ML estimates for real and hypothetical materials (not simulated directly)

[ML-r²SCAN with HSE06 band edges] CuO3SScSr2 [P4/nmm], Cu vacancy defect, in the growth that favours it most (remark: further charges may be stable): formation energy with the Fermi level at midgap = -0.5 eV
[ML-r²SCAN with HSE06 band edges] Sr6ScAl(BO3)6 [R-3], Si on B's site, in the growth that favours it most (remark: further charges may be stable): formation energy with the Fermi level at midgap = 0.6 eV
[ML-r²SCAN+rVV10 with HSE06 band edges] BeSe2Zn [R3m], Zn on the Be site, in the growth that favours it most (remark: further charges may be stable): formation energy with the Fermi level at midgap = 0.0 eV
[ML-r²SCAN with HSE06 band edges] As3PSi2Zn2 [C2], Sn incorporated on the As sublattice, in the growth that favours it most (remark: further charges may be stable): formation energy with the Fermi level at midgap = 1.2 eV
[an ML model of the study of a defect (r²SCAN+rVV10, against HSE06's band edges)] Cs2HgS2Se2Si [C2], interstitial Co atom (remark: further charges may be stable): ΔEf of the defect at midgap under optimal growth conditions for its formation = 1.8 eV
[an ML model of the study of a defect (r²SCAN, against HSE06's band edges)] LiAg2VO4 [I-42m], interstitial Na (remark: further charges may be stable): ΔEf of the defect at midgap under optimal growth conditions for its formation = 1.5 eV
[an ML model of the study of a defect (r²SCAN, against HSE06's band edges)] Li3O4Sb [I-43m], interstitial Na atom (remark: further charges may be stable): ΔEf of the defect at midgap under optimal growth conditions for its formation = 1.8 eV
[ML-r²SCAN with HSE06 band edges] CaO8Zn7 [P3m1], O interstitial, in the growth that favours it most (remark: further charges may be stable): formation energy with the Fermi level at midgap = 2.3 eV
[an ML model of the study of a defect (r²SCAN, against HSE06's band edges)] N4SiSnZn2 [Pmn21], vanadium incorporated on the Sn sublattice (remark: further charges may be stable): ΔEf of the defect at midgap under optimal growth conditions for its formation = 0.6 eV
[ML-r²SCAN with HSE06 band edges] Bi3O12Sc5 [Ia-3d], Sc on the Bi site, in the growth that favours it most (remark: further charges may be stable): formation energy with the Fermi level at midgap = 0.8 eV
[ML-r²SCAN with HSE06 band edges] Ir2Sb2TaY [R-3m], Zr incorporated on the Y sublattice, in the growth that favours it most (remark: further charges may be stable): formation energy with the Fermi level at midgap = 0.4 eV
[ML-r²SCAN with HSE06 band edges] Ca2Cu4Fe2S13Si2U [P1], Fe vacancy defect, in the growth that favours it most (remark: further charges may be stable): formation energy with the Fermi level at midgap = 0.5 eV
[ML-r²SCAN with HSE06 band edges] As6Ca5Ga2 [Pbam], interstitial H atom, in the growth that favours it most (remark: further charges may be stable): formation energy with the Fermi level at midgap = 1.2 eV
[ML-r²SCAN+rVV10 with HSE06 band edges] Cu2GaAlSe4 [I-4], N on Se's site, in the growth that favours it most (remark: further charges may be stable): formation energy with the Fermi level at midgap = 2.0 eV
[ML-r²SCAN+rVV10 with HSE06 band edges] ordered ZnTe0.25Se0.75 [R3m], Cu incorporated on the Te sublattice, in the growth that favours it most (remark: further charges may be stable): formation energy with the Fermi level at midgap = 1.3 eV
[an ML model of the study of a defect (r²SCAN, against HSE06's band edges)] Ga2O3 [C2/m], interstitial H atom (remark: further charges may be stable): ΔEf of the defect at midgap under optimal growth conditions for its formation = 0.0 eV
[ML-r²SCAN+rVV10 with HSE06 band edges] KPrTe2 [Fd-3m], Pr vacancy defect, in the growth that favours it most (remark: further charges may be stable): formation energy with the Fermi level at midgap = 2.3 eV
[ML-r²SCAN with HSE06 band edges] ErNaSe2 [R-3m], Ni incorporated on the Na sublattice, in the growth that favours it most (remark: further charges may be stable): formation energy with the Fermi level at midgap = 1.0 eV
[ML-r²SCAN with HSE06 band edges] Ba3O9Te2 [P63/mmc], K incorporated on the Ba sublattice, in the growth that favours it most (remark: further charges may be stable): formation energy with the Fermi level at midgap = 0.4 eV
[ML-r²SCAN with HSE06 band edges] B2Cu2S3Se [C2], N incorporated on the S sublattice, in the growth that favours it most (remark: further charges may be stable): formation energy with the Fermi level at midgap = 2.1 eV
[an ML model of the study of a defect (r²SCAN+rVV10, against HSE06's band edges)] BaNd2S4 [I-42d], O incorporated on the S sublattice (remark: further charges may be stable): ΔEf of the defect at midgap under optimal growth conditions for its formation = 1.0 eV
[an ML model of the study of a defect (r²SCAN, against HSE06's band edges)] C17H14O5S [P-1], interstitial Au atom (remark: further charges may be stable): ΔEf of the defect at midgap under optimal growth conditions for its formation = 2.5 eV
[ML-r²SCAN with HSE06 band edges] Cu2ZnGeS4 [Pmn21], interstitial F, in the growth that favours it most (remark: further charges may be stable): formation energy with the Fermi level at midgap = 1.5 eV
[an ML model of the study of a defect (r²SCAN, against HSE06's band edges, with one trapped carrier's self-interaction removed)] Cs4MgO8PoRb2V2 [P-3m1], Zn incorporated on the O sublattice (remark: further charges may be stable): ΔEf of the defect at midgap under optimal growth conditions for its formation = 2.8 eV